Compound & Theory & Remark & Effective work function [eV] \\
\hline
crystalline Nb3MoN4 on amorphous SiO2 & ML-r²SCAN & a learned potential made the glass; this method failed a lab check & 3.76 \\
Sb$_{3}$Pb on a-SiO$_{2}$ & ML-r²SCAN & a learned potential made the glass; this method failed a lab check & 4.01 \\
NiRh on a-ZrO$_{2}$ & ML-r²SCAN & a learned potential made the glass; this method failed a lab check & 4.60 \\
crystalline Nb$_{3}$ZrN$_{4}$ on a-ZrO$_{2}$ & ML-r²SCAN & a learned potential made the glass; this method failed a lab check & 3.58 \\
crystalline V$_{3}$WN$_{4}$ on a-ZrO$_{2}$ & ML-r²SCAN & a learned potential made the glass; this method failed a lab check & 3.78 \\
Sc3Sr on amorphous ZrO2 & ML-r²SCAN & a learned potential made the glass; this method failed a lab check & 3.52 \\
crystalline Ti$_{3}$Mo on a-ZrO$_{2}$ & ML-r²SCAN & a learned potential made the glass; this method failed a lab check & 3.60 \\
CdRh on amorphous ZrO2 & ML-r²SCAN & a learned potential made the glass; this method failed a lab check & 4.04 \\
crystalline SnWN$_{2}$ on a-ZrO$_{2}$ & ML-r²SCAN & a learned potential made the glass; this method failed a lab check & 4.16 \\
crystalline Ni3AlN4 on amorphous ZrO2 & ML-r²SCAN & a learned potential made the glass; this method failed a lab check & 4.12 \\
TcTi on a-HfO$_{2}$, with 4.5 O/nm² at the interface & ML-r²SCAN & a learned potential made the glass; this method failed a lab check & 4.05 \\
crystalline Zr3TaN4 on amorphous HfO2 with 2 O/nm² between them & ML-r²SCAN & a learned potential made the glass; this method failed a lab check & 3.91 \\